Approximate values from a learned model for known or invented materials (not first-principles results):

Calculations on monoclinic Na2F3 (space group C2/m, monoclinic) with ML-r2SCAN meta-GGA yield an energy distance from the lowest conduction band to the next of 2.57 eV.
Calculations on Mg2Be(CN2)3 (space group Pc) with ML-r2SCAN+rVV10 yield an energy distance from the lowest conduction band to the next of 0.18 eV.
Calculations on orthorhombic La2CuYTe5 (space group P2_12_12_1, orthorhombic) with ML-r2SCAN+rVV10 yield an energy distance from the lowest conduction band to the next of 0.18 eV.
Calculations on rhombohedral Sr2AsI (space group R-3m, rhombohedral) with ML-r2SCAN+rVV10 yield an energy distance from the lowest conduction band to the next of 1.59 eV.